{"formula": "Sr0.5Pb0.5Zr0.75Hf0.25O3/LaAlxIn1−xO3 (x = 0.75) heterostructure grown on LaAl0.75In0.25O3(001)", "xc": "an ML model of a dielectric-dependent hybrid + spin-orbit coupling", "remark": "this method failed a lab check", "ΔEc (LaAl0.75In0.25O3 relative to Sr0.5Pb0.5Zr0.75Hf0.25O3) [eV]": 1.3}
{"formula": "β-Al1.25In0.25Ga0.5O3/β-(AlxGa1−x)2O3 (x = 0.375) heterostructure grown on β-Al0.5In0.25Ga1.25O3(010)", "xc": "an ML model of a dielectric-dependent hybrid + spin-orbit coupling", "remark": "this method failed a lab check", "ΔEc (β-Al0.75Ga1.25O3 relative to β-Al1.25In0.25Ga0.5O3) [eV]": 0.0}
{"formula": "PbHfO3/BaSn0.5Ge0.5O3 on BaTi0.25Ge0.75O3(001)", "xc": "an ML model of a dielectric-dependent hybrid + spin-orbit coupling", "remark": "this method failed a lab check", "ΔEc (BaSn0.5Ge0.5O3 relative to PbHfO3) [eV]": -2.2}
{"formula": "SrTiO3/CsTa0.25Nb0.75O3 on PrScO3(001)", "xc": "an ML model of a dielectric-dependent hybrid + spin-orbit coupling", "remark": "this method failed a lab check", "ΔEc (CsTa0.25Nb0.75O3 relative to SrTiO3) [eV]": -0.5}
{"formula": "β-AlGaO3/β-Al0.25In0.25Ga1.5O3 heterostructure grown on β-Al0.25Ga1.75O3(010)", "xc": "an ML model of a dielectric-dependent hybrid + spin-orbit coupling", "remark": "this method failed a lab check", "ΔEc (β-Al0.25In0.25Ga1.5O3 relative to β-AlGaO3) [eV]": -1.1}
{"formula": "K0.5Na0.5Ta0.5Nb0.5O3/LaScO3 on SrTiO3(001)", "xc": "an ML model of a dielectric-dependent hybrid + spin-orbit coupling", "remark": "this method failed a lab check", "ΔEc (LaScO3 relative to K0.5Na0.5Ta0.5Nb0.5O3) [eV]": 2.9}
{"formula": "β-Al1.25In0.25Ga0.5O3/β-Al1.5In0.25Ga0.25O3 heterostructure grown on β-Al0.25Ga1.75O3(−201)", "xc": "an ML model of a dielectric-dependent hybrid + spin-orbit coupling", "remark": "this method failed a lab check", "ΔEc (β-Al1.5In0.25Ga0.25O3 relative to β-Al1.25In0.25Ga0.5O3) [eV]": 0.2}
{"formula": "SrHfO3/SrSnO3 heterostructure grown on SrZrO3(001)", "xc": "an ML model of a dielectric-dependent hybrid + spin-orbit coupling", "remark": "this method failed a lab check", "ΔEc (SrSnO3 relative to SrHfO3) [eV]": -2.5}
{"formula": "BiScxIn1−xO3 (x = 0.75)/SrxCa1−xHfO3 (x = 0.5) heterostructure grown on Y0.5Bi0.5ScO3(001)", "xc": "an ML model of a dielectric-dependent hybrid + spin-orbit coupling", "remark": "this method failed a lab check", "ΔEc (Sr0.5Ca0.5HfO3 relative to BiSc0.75In0.25O3) [eV]": 1.6}
{"formula": "β-AlxIn1−xGaO3 (x = 0.5)/β-(InxGa1−x)2O3 (x = 0.125) heterostructure grown on β-Al0.75Ga1.25O3(−201)", "xc": "an ML model of a dielectric-dependent hybrid + spin-orbit coupling", "remark": "this method failed a lab check", "ΔEc (β-In0.25Ga1.75O3 relative to β-Al0.5In0.5GaO3) [eV]": -0.1}
{"formula": "SrZrxSn1−xO3 (x = 0.25)/CaSnO3 heterostructure grown on Ba0.5Pb0.5TiO3(001)", "xc": "an ML model of a dielectric-dependent hybrid + spin-orbit coupling", "remark": "this method failed a lab check", "ΔEc (CaSnO3 relative to SrZr0.25Sn0.75O3) [eV]": -0.8}
{"formula": "BaSnxTi1−xO3 (x = 0.25)/Ca0.5Pb0.5Sn0.25Ti0.75O3 heterostructure grown on NaNbO3(001)", "xc": "an ML model of a dielectric-dependent hybrid + spin-orbit coupling", "remark": "this method failed a lab check", "ΔEc (Ca0.5Pb0.5Sn0.25Ti0.75O3 relative to BaSn0.25Ti0.75O3) [eV]": 0.2}